These calculated values have been blurred a little, so none is exact

Within approximate HSE06, the Zn-Si pair (Zn_Ga–Si_Ga) in monoclinic gallium(III) oxide is found to have a transition level above valence band (+1/0) of 0.38 eV.
A C dopant on a N site (C_N) in BN (boron nitride) [F-43m, cubic] was studied in approximate HSE06, where its transition level above valence band (0/-1) equals 1.24 eV.
Within approximate HSE06, the Sr-N pair (Sr_La–N_O) in rhombohedral LAO [R-3c, rhombohedral] is found to have a transition level above valence band (-1/-2) of 2.49 eV.
The F-La pair (F_i–La_Zr) in monoclinic zirconium dioxide was studied in approximate HSE06 (remark: La_Zr–F_i(+1) can rearrange into a lower defect; the host may rearrange around La_Zr–F_i(+1); a lower state of La_Zr–F_i(+1) may be missing; the host may rearrange around La_Zr–F_i(0)), where its transition level above valence band (+1/0) equals 0.24 eV.
Within approximate HSE06, the H-N pair (H_i–N_O) in cubic yttria [Ia-3, cubic] is found to have a transition level above valence band (+3/0) of 1.32 eV.
Within approximate HSE06, the O-Ga pair (O_i–Ga_Si) in 4H-silicon carbide [P63mc, hexagonal] is found to have a transition level above valence band (0/-1) of 1.62 eV.
Interstitial F in InGaZnO4 [P2/m] (an ordered alloy) was studied in approximate HSE06 (remark: F_i(+1) can rearrange into a lower defect; F_i can rearrange into a lower defect), where its transition level above valence band (+2/+1) equals 0.16 eV.
The P-P pair (P_Si–P_Si) in hafnon (hafnium silicate) was studied in approximate HSE06 (remark: some electrons of P_Si–P_Si(-4) may be the host's own; P_Si–P_Si(-4) may not be converged), where its transition level above valence band (-2/-4) equals 6.46 eV.